Rough figures, taken from calculations and perturbed at random.

Within the approximate r²SCAN+rVV10 with HSE06 band edges approximation, the electron barrier from the lower sheet into the upper for a bilayer with ZnPS₃ on top of WSi₂N₄ takes the value about -0.25 eV.
For ZrNI on Mo0.75W0.25S2, the approximate r²SCAN+rVV10 with HSE06 band edges electron barrier from the lower sheet into the upper is about -0.1 eV.
In the case of CdPSe3 on MoSi2N4, the electron barrier from the lower sheet into the upper from approximate r²SCAN+rVV10 with HSE06 band edges is about -0.68 eV.
Next is MoTeSe on HfS2, where approximate r²SCAN+rVV10 with HSE06 band edges puts the electron barrier from the lower sheet into the upper at about 0.5 eV.
Evaluating the electron barrier from the lower sheet into the upper for a bilayer with PbBi₂Te₄ on top of SnSe₂ with approximate r²SCAN+rVV10 with HSE06 band edges gives -0.5 eV.
With the approximate r²SCAN+rVV10 with HSE06 band edges functional, the electron barrier from the lower sheet into the upper for a bilayer with WSi₂N₄ on top of SnSb₂Te₄ works out to about 1.64 eV.
